Estimates for ideal, clean interfaces

{"compound": "W5Si3 (101)/Pd (111) interface", "method": "ML-estimated r2SCAN+rVV10", "remark": "this method has passed no lab check, and failed one on pairs that react", "W_sep [J m⁻²]": 4.65}